Estimated by a model fitted to DFT

When Pna21 ZnGeN2(010) on Pmc21 AlInN2(010) [wurtzite (10-10)] is calculated with ML-r2SCAN+rVV10, the work of separation is 2.22 J/m². We ran ML-r2SCAN+rVV10 on P4/mmm NbIr(110) on Pm-3m MgAu(110) and found that its work of separation is 2.95 J/m². We ran ML-r2SCAN+rVV10 on Na(110) on ZrO2-terminated BaZrO3(001) (remark: this method failed a lab check: a work of adhesion's change between two substrates) and found that its work of separation is 0.69 J/m². When Fm-3m K2S(111) on Pnma BaCO3(001) is calculated with ML-r2SCAN+rVV10, the work of separation is 0.56 J/m². We ran ML-r2SCAN+rVV10 on Fd-3m Bi2Ru2O7(110) on Im-3m Fe(110) and found that its work of separation is 3.16 J/m². We ran ML-r2SCAN+rVV10 on P4/nmm ZrSiS(001) on Pnma Ca2GeO4(100) (remark: this method failed a lab check: work of separation) and found that its work of separation is 0.42 J/m². When P6_3/mmc Nb2AlC(0001) on Pm-3m HfIr3(111) is calculated with ML-r2SCAN+rVV10, the work of separation is 5.67 J/m². We ran ML-r2SCAN+rVV10 on Fm-3m Cu(100) on F-43m GaN(110) (remark: this method failed a lab check: work of separation) and found that its work of separation is 1.93 J/m². We ran ML-r2SCAN+rVV10 on Imm2 Cu2SnTe3(010) on P6/mmm YCo5(0001) and found that its work of separation is 1.83 J/m². When I41/amd CaCrO4(100) on P-3m1 ThCu2P2(10-11) is calculated with ML-r2SCAN+rVV10, the work of separation is 0.84 J/m². We ran ML-r2SCAN+rVV10 on Fm-3m Pb(111) on I-42d AgGaTe2(101) (remark: this method failed a lab check: work of separation) and found that its work of separation is 0.67 J/m². We ran ML-r2SCAN+rVV10 on P6_3/mmc SrCuAs(0001) on Fm-3m GeTe(111) and found that its work of separation is 1.52 J/m².